Estimated by a model fitted to DFT

ML-estimated HSE06 hybrid DFT run on zircon-type hafnium silicate, H–Be complex (H_i–Be_Si) (remark: shallow levels aren't counted) finished: donor ionization energy (+/0) = 6.15 eV
ML-HSE06 hybrid DFT run on 3C-silicon carbide [F-43m], Mg–Cd complex (Mg_C–Cd_C) (remark: shallow levels aren't counted) finished: double acceptor level (−/2−) above Ev = 1.96 eV